Crystal  Space group  Method  Poisson ratio
ScMn3Sn2  Ia-3d  ML-r2SCAN  0.29
La<sub>2</sub>P<sub>3</sub>O<sub>8</sub>S<sub>2</sub>  #82  ML-r2SCAN  0.31
BaAg<sub>2</sub>VSe<sub>4</sub>  #65  ML-r2SCAN+rVV10  0.36
LaNiRhP2  R-3  ML-r2SCAN  0.31